Compound, Space group, Functional, Plasma energy ħω_p [eV]
Ag5Au2Sc5, C2/m, ML-r2SCAN, 3.12